Neural-network predictions for real and hypothetical materials (not simulated directly):

When the neutral point defect V_O in monoclinic P2O5 (diphosphorus pentoxide) [C2] (O-rich limit) is calculated with ML-HSE06, the defect formation energy is 3.20 eV.